# Predictions of a model fitted to DFT for real and hypothetical materials

PbS(100) (Fm-3m) on BaSnO3(100) (Pm-3m), lattice match 2 by ML-r2SCAN+rVV10 with HSE06 band edges → E_v(film) - E_v(substrate) 2.51 eV